# Machine-learning estimates for known or invented materials

Task: estimate the ML-HSE06 with spin–orbit coupling result for the InAsP (P content 68.75%)–InGaAs (In content 25%) heterointerface, coherently strained to (001)-oriented InP (remark: this method failed a lab check).
Answer: valence band lineup (InAs0.3125P0.6875 measured from In0.25Ga0.75As) -0.32 eV

Q: What does ML-r2SCAN give for the (211) surface of Sc3Ag3BiBO4 [P4mm]?
A: The surface formation energy is 0.81 J/m^2.

Q: What does ML-r2SCAN give for Zr2ScSb3Os3 [Imm2]?
A: The formation enthalpy is -0.62 eV per atom.

Task: estimate the ML-r²SCAN+rVV10 with HSE06 band edges result for a NiB(111)/GaSb(110) stack (remark: this method failed a lab check).
Answer: electron barrier height 0.39 eV

Q: What does ML-r²SCAN+rVV10 on a learned potential's paths give for Zn migration by the vacancy mechanism in SrZnS2 [Pnma] (charge: 3, path: the easiest)?
A: The migration energy ΔEm is 1.01 eV.

Task: estimate the ML-HSE06 result for a vacancy on the S sublattice (V_{S}) in cubic N12P6SSr4 [I-43m] (remark: further charges may be stable).
Answer: (+1/0) donor level above the valence band 2.53 eV

Task: estimate the ML-r2SCAN result for a dilute As dopant in cubic Mn [P4132].
Answer: solution energy relative to the elemental solute -0.61 eV

Q: What does ML-r2SCAN give for GdCo3Sb5Pd2O23 [P-1]?
A: The formation enthalpy is -1.38 eV per atom.